Estimates, from a fitted model

Typical ML-estimated highest optical mode frequency of NiS1.9Se0.1: 516 cm-1
Exercise 4. Use the fact that the ML-estimated highest zone-centre phonon frequency of La4Pd7Se3O16 is 797 cm-1.
"Cs2PtF4","ML-estimated highest Γ-point phonon frequency","472 cm-1"